{"compound": "AgBe5MgRb2F15", "space_group": "C2/c, no. 15", "method": "ML-r²SCAN", "bulk modulus divided by modulus of rigidity": 2.09}